{"formula": "FeNb5O14", "sg": "C2/m", "case": "Nb and Fe on each other's sites, charge: 0", "xc": "ML-DFT (r2SCAN)", "ΔE for site exchange of a nearby atom pair [eV]": 0.78}
{"formula": "AcTcO4F2", "sg": "P1, triclinic", "case": "Tc–O antisite pair, charge: 0", "xc": "ML-DFT (r2SCAN)", "ΔE for site exchange of a nearby atom pair [eV]": 8.02}
{"formula": "Ag2AuTe3", "sg": "Immm", "case": "Te and Au on each other's sites, charge: 0", "xc": "ML-DFT (r2SCAN)", "ΔE for site exchange of a nearby atom pair [eV]": 0.68}
{"formula": "KNaNiP2", "sg": "Fmmm, orthorhombic", "case": "P–Ni antisite pair, charge: 0", "xc": "ML-r²SCAN+rVV10", "ΔE for site exchange of a nearby atom pair [eV]": 2.07}